Learned estimates of DFT results for possibly hypothetical materials:

compound	space group	method	remark	estimated Eg [eV]
WTiN	P4/nmm, tetragonal	ML-HSE	-	0.00
Er₂SiCl₂	R3̄m, rhombohedral	ML-HSE	4f levels left out	0.39
SrBa₂As₂	P2₁, monoclinic	ML-HSE06 with spin-orbit coupling	-	1.32
Y₄MgZr₃NiO₁₅	P1̄, triclinic	ML-HSE	-	2.71
YGaS3	Cmc21	ML-HSE06+D3	-	3.02
Hg(OH)Br	P6₃mc, hexagonal	ML-HSE	-	1.95
Mg₃Al₂Si₃O₁₂	Ia3̄d, cubic	ML-HSE	-	7.11
CuCoInF6	P-31c	ML-HSE	-	1.12